Estimated by a model fitted to DFT

4H-SiC, Sc_Si-Sn_Si complex by ML-predicted HSE06 -> fixed-charge binding energy (q = -1) -0.11 eV
HfO2 (space group Pca21), substitutional La on the Hf site and one Be atom in an interstitial position on neighbouring sites by ML-HSE06 -> binding energy of the pair in charge state +1 0.53 eV
diamond cubic Si (space group Fd-3m), In on Si's site next to Zn on Si's site by estimated HSE06 (remark: shallow levels aren't counted) -> transition level above valence band (0/-1) 0.51 eV
alpha-Al2O3, Ca at a site normally held by Al paired with B occupying one Al site at nearest-neighbour distance by ML-HSE06 -> complex binding energy with E_F at the conduction band's bottom -0.23 eV